A fitted model's guesses for materials that may not exist:

[ML-r²SCAN] PdIn in Pnma, In and Pd on each other's sites, charge: 0: formation energy of a pair of neighbouring anti-site defects = 1.86 eV
[ML-r²SCAN+rVV10] non-crystalline (Al2O3)0.695(CaO)0.203(SnO2)0.102 (remark: a learned potential made the glass): formation energy relative to the pure elements = -3.11 eV atom⁻¹
[ML-r²SCAN with HSE06 band edges] InCuAsO3I in P-1, oxygen-site vacancy (remark: further charges may be stable): donor level (+/0) above Ev = 0.53 eV
[ML-r²SCAN+rVV10] W2NbO7 in C2/c: estimated band-gap energy = 0.00 eV
[an ML model of a dielectric-dependent hybrid + SOC] CaZrO3/KTaO3 on PrScO3(001) (remark: this method failed a lab check): valence-band edge of the first layer above that of the second layer = -0.38 eV
[ML-r²SCAN+rVV10] AlLiSe2 in Fd-3m, (100)-oriented surface: E_vac − E_VBM = 5.76 eV
[ML-r²SCAN] BeNb electrode on ZrO2 (remark: a learned potential made the glass; this method failed a lab check): effective work function of the metal on the dielectric = 3.85 eV
[ML-r²SCAN] Ba in Al at 750 K: grain boundary segregation free energy = -2.21 eV
[ML-PBEsol] Ti2ZrN3 in C2/m: shear elastic modulus = 180 GPa
[ML-r²SCAN] Zn3Hf6Sb4P4 in R3m: shear elastic modulus = 54 GPa
[ML-rev-vdW-DF2] VPo3 in P-31m: formation enthalpy = -0.03 eV atom⁻¹
[ML-HSE06 + SOC] GaAs1−xPx (x = 0.1875)–InxGa1−xAs (x = 0.375) heterointerface, (001) orientation, at the in-plane lattice constant of AlP (remark: this method failed a lab check): valence-band edge of the first layer above that of the second layer = -0.28 eV